Machine-learning estimates, not calculations

4H-CSi, V_C-mediated Bi_C diffusion, doubly negative / ML-predicted r2SCAN meta-GGA / migration barrier: 4.02 eV